# A fitted model's guesses for materials that may not exist (not simulated directly)

With ML-r2SCAN+rVV10, we obtain for C14H13N5OAg in P-1 a formation enthalpy of 0.00 eV/atom.

Calculations on Ag2FeF4 in Cmmm with ML-r2SCAN+U yield a formation enthalpy of -1.73 eV/atom.

With ML-r2SCAN+rVV10, we obtain for HfHg5Br4Cl2 in P3m1 a formation enthalpy of -0.83 eV/atom.

With ML-DFT (PBEsol), we obtain for LaScW2C3 in Cm a formation enthalpy of -0.35 eV/atom.